Surrogate-model predictions

| Crystal | Method | Remark | Work of separation [J/m²] |
|---|---|---|---|
| SrTl(111) [Pm3̄m]/Zr₃AlN(001) [Cmcm] | surrogate r2SCAN+rVV10 | - | 1.82 |
| Fm-3m ScS(100) on Pbcn Rh2O3(100) | surrogate r2SCAN+rVV10 | this method failed a lab check: work of separation | 3.09 |
| Pm-3m YB6(111) on Pm-3m RuAl(100) | surrogate r2SCAN+rVV10 | - | 4.32 |
| Ir(001) on MoSi2(110) (molybdenum disilicide structure) | surrogate r2SCAN+rVV10 | this method has passed no lab check, and failed one on pairs that react | 5.3 |
| MgI₂(0001) [P3̄m1]/Rb₂O(111) [Fm3̄m] | surrogate r2SCAN+rVV10 | - | 0.22 |
| Fm-3m HoTe(100) on P63/mmc NbSe2(0001) | surrogate r2SCAN+rVV10 | - | 1.08 |
| Pbam Ti9Se2(010) on Pnnm OsP2(010) | surrogate r2SCAN+rVV10 | this method failed a lab check: work of separation | 2.5 |
| film of Ir(111) on N-terminated tungsten carbide-type TaN(101̄2) | surrogate r2SCAN+rVV10 | this method has passed no lab check, and failed one on pairs that react | 2.84 |
| film of Ca(111) on RuO₂(101) | surrogate r2SCAN+rVV10 | this method has passed no lab check, and failed one on pairs that react | 3.43 |
| MgAu(111) [Pm3̄m]/Sc₅Si₃(0001) [P6₃/mcm] | surrogate r2SCAN+rVV10 | - | 2.8 |
| Bi₂O₂Se(101) [I4/mmm]/Pb₂OClF(111) [Cmme] | surrogate r2SCAN+rVV10 | - | 1.04 |
| Ta(110) [Im3̄m]/Er₂O₂Se(0001) [P3̄m1] | surrogate r2SCAN+rVV10 | this method failed a lab check: work of separation | 2.25 |
| R-3m RbSmSe2(10-14) on R3c BiAlO3(11-20) | surrogate r2SCAN+rVV10 | - | 0.99 |
| NiSi₂(110) [Fm3̄m]/SrO(100) [Fm3̄m] | surrogate r2SCAN+rVV10 | this method failed a lab check: work of separation | 1.03 |
| Ho(101̄0) [P6₃/mmc]/NiSb(101̄1) [P6₃/mmc] | surrogate r2SCAN+rVV10 | - | 3.35 |
| Co₂Si(001) [Pnma]/ZnPtF₆(011̄2) [R3̄] | surrogate r2SCAN+rVV10 | this method failed a lab check: work of separation | 1.24 |
| NbB₂(0001) [P6/mmm]/PdGe(111) [Pnma] | surrogate r2SCAN+rVV10 | - | 4.07 |
| HfGe₂(021) [Cmcm]/ZrN(100) [Fm3̄m] | surrogate r2SCAN+rVV10 | - | 1.73 |
| Mg(0001) [P6₃/mmc]/CuSbS₂(001) [Pnma] | surrogate r2SCAN+rVV10 | this method failed a lab check: work of separation | 1.12 |
| Ni₃Sn₄(001) [C2/m]/RuTe₂(100) [Pa3̄] | surrogate r2SCAN+rVV10 | this method failed a lab check: work of separation | 1.2 |
| TiTc(111) [Pm3̄m]/Zr(0001) [P6₃/mmc] | surrogate r2SCAN+rVV10 | - | 4.73 |
| P6/mmm AlB2(10-12) on Pnnm OsAs2(101) | surrogate r2SCAN+rVV10 | this method failed a lab check: work of separation | 2.49 |
| CaMg₂N₂(0001) [P3̄m1]/BaTe₂(100) [I4/mcm] | surrogate r2SCAN+rVV10 | - | 0.56 |
| Fddd Ag2SeO4(001) on Pnnm RuP2(001) | surrogate r2SCAN+rVV10 | - | 1.88 |
| Fm-3m Fe3Al(110) on Pm-3m LuPd(100) | surrogate r2SCAN+rVV10 | - | 3.26 |
| ZrRh₃(111) [Pm3̄m]/CoSn₂(100) [I4/mcm] | surrogate r2SCAN+rVV10 | - | 2.78 |
| Ti₅Al₂C₃(0001) [R3̄m]/K₃P(101̄0) [P6₃/mmc] | surrogate r2SCAN+rVV10 | this method failed a lab check: work of separation | 0.59 |
| Fm-3m BaSe(100) on Fm-3m PbSe(100) | surrogate r2SCAN+rVV10 | - | 0.48 |
| Co(101̄0) [P6₃/mmc]/TaSi₂(101̄1) [P6₄22] | surrogate r2SCAN+rVV10 | - | 4.26 |
| AuZn(110) [Pm3̄m]/Y₂BiO₂(103) [I4/mmm] | surrogate r2SCAN+rVV10 | - | 1.3 |
| CaCN₂(011̄2) [R3̄m]/BaI₂(001) [Pnma] | surrogate r2SCAN+rVV10 | - | 0.45 |
| Fd-3m Co3O4(100) on F-43m InP(100) | surrogate r2SCAN+rVV10 | - | 2.39 |